A fitted model's guesses for possibly hypothetical materials

[ML-r2SCAN+rVV10 with HSE06 band edges] orthorhombic Pd₃B(110)/loellingite FeAs₂(010) interface (remark: this method failed a lab check): Schottky barrier height for electrons = 0.41 eV
[ML-r2SCAN meta-GGA] Ti₃CeO₈ (#150): ε∞ = 6.74
[ML-r2SCAN+rVV10] Tl₂B₄O₇ (#2): r2SCAN-BTE orientationally averaged lattice thermal conductivity at room temperature in the isotopically pure limit = 1.11 W/(m·K)
[ML-r2SCAN+rVV10] P63mc AlN(11-20) on Pnma SrZrO3(010), fit 2 (remark: this method failed a lab check): work of separation W_sep = 2.83 J/m^2
[ML-r2SCAN meta-GGA] Br in Pd at 850 K: Gibbs free energy of grain boundary segregation = -0.72 eV
[ML-r2SCAN+rVV10 with HSE06 band edges] Sn(100) on CaF2(110) (fluorite structure): Schottky barrier height for electrons = 4.35 eV
[ML-r2SCAN+rVV10 with HSE06 band edges] half-Heusler TaRuSb(100) on a 1:2 ordered perovskite Ba₃MgNb₂O₉(011̄1) substrate: valence band offset of TaRuSb with respect to Ba₃MgNb₂O₉ = 3.18 eV
[ML-r2SCAN with HSE06's shift] germanium-tellurium-selenium glass (29 at.% Ge, 17 at.% Te and 54 at.% Se) (remark: a learned potential made the glass; this method failed a lab check): predicted optical gap E_opt from Tauc extrapolation = 1.25 eV
[ML-r2SCAN+rVV10 with HSE06 band edges] monolayer ZrNCl on Pb(110) (remark: this method failed a lab check): Schottky barrier height for electrons = 0.13 eV
[ML-r2SCAN+rVV10] Fm-3m Al(111) on Pm-3m SrZrO3(110) (remark: this method failed a lab check): work of separation W_sep = 1.26 J/m^2
[ML-r2SCAN on a learned potential's paths] magnesium monoxide, Mg diffusion via vacancies, ion charge: 2, path: the easiest: activation barrier for hopping = 2.14 eV
[ML-r2SCAN+rVV10 with HSE06 band edges] single-layer ZrSe₂ supported on Ca₂N (remark: this method failed a lab check): Schottky barrier height for electrons = 0.14 eV
[ML-r2SCAN+rVV10 with HSE06 band edges] single-layer phosphorene supported on Cd(0001) (remark: this method failed a lab check): Schottky barrier height for electrons = 0.28 eV
[ML-HSE06 hybrid DFT] Th(C₂O₄)₂·4H₂O (#15): predicted band-gap energy = 5.12 eV
[ML-r2SCAN with HSE06 band edges] In₂Sr₃As₄ (#15), In-on-As antisite defect, under the most favorable growth conditions for the defect (remark: further charges may be stable): E_form (EF at midgap) = 1.91 eV
[ML-r2SCAN meta-GGA] Mg₃Ag₂IrY₃ (#189): unscreened plasma frequency = 3.51 eV